Surrogate-model predictions for real and hypothetical materials (not calculations).

Compound  Method  Remark  Electron barrier from the first layer into the second [eV]
junction between Ca₀.₅Pb₀.₅Hf₀.₅Ti₀.₅O₃ and KTaO₃ (substrate: CaZrO₃(001))  an ML model of a dielectric-dependent hybrid+SOC  this method failed a lab check  -0.61